Bi2In5S12Sc (P21/m) was studied in ML-HSEsol, where its electronic permittivity equals 7.92.
the interface between a-Al0.6Ti0.4O0.38N0.88 and GaSb was studied in ML-r²SCAN with hybrid band edges (remark: a learned potential made the glass; this method failed a lab check), where its electron barrier equals 0.87 eV.
NSc2Sn2 (P63/mmc) was studied in ML-r2SCAN, where its resistivity at 300 K equals 19.6 μΩ cm.
Within ML-r²SCAN with HSE06 band edges, the Gd3Si5/BAs (001) interface (remark: this method failed a lab check; 4f levels left out) is found to have an electron barrier of 1.17 eV.
The (1 1 0) face of S3SeZn4 (P-43m) was studied in ML-r2SCAN, where its surface energy equals 0.50 J/m².
hexagonal Hf (10-10) with an orthorhombic Pd2B (110) overlayer was studied in ML-r²SCAN+rVV10 (remark: this method failed a lab check), where its work of separation equals 4.18 J/m².
GeMg6Sb6Sn2 (P63) was studied in ML-HSE06, where its electronic permittivity equals 16.7.
N2OTi2 (Cmc21) was studied in ML-r²SCAN, without spin-orbit coupling, over all directions, where its mean electron mass equals 0.86 electron masses.